# Values estimated by a neural network for known or invented materials (not calculations)

Ti3Rh5 (Cmcm) was studied in ML-r2SCAN, where its formation energy equals -0.83 eV per atom. Rb3Bi2Br9 (P21/c) was studied in ML-r2SCAN+rVV10, where its formation energy equals -1.36 eV per atom. HgCdAsI (Pmma, no. 51) was studied in ML-r2SCAN+rVV10, where its formation energy equals -0.28 eV per atom. K3In3CdSe8 (R-3m, no. 166) was studied in ML-r2SCAN+rVV10, where its formation energy equals -0.89 eV per atom. Pd2TaAg6 (C2/m, no. 12) was studied in ML-r2SCAN, where its formation energy equals -0.01 eV per atom. Within ML-r2SCAN+U, PrMgO4 (I4_1/amd, no. 141) is found to have a formation energy of -2.33 eV per atom. Within ML-r2SCAN, CaNi35Zn22Au6 (Cmmm, no. 65) is found to have a formation energy of -0.15 eV per atom. Within ML-PBEsol, Hf4CoGa5Ge4 (P-42m, no. 111) is found to have a formation energy of -0.49 eV per atom. Within ML-r2SCAN+rVV10, LiLu2CuSe4 (R3m) is found to have a formation energy of -1.62 eV per atom. Within ML-r2SCAN, Sr10AlGe4 (I-43m, no. 217) is found to have a formation energy of -0.48 eV per atom. Ti2Si (Cmcm, no. 63) was studied in ML-r2SCAN, where its formation energy equals -0.62 eV per atom. Y2Zn2S (R-3m) was studied in ML-r2SCAN, where its formation energy equals -1.10 eV per atom.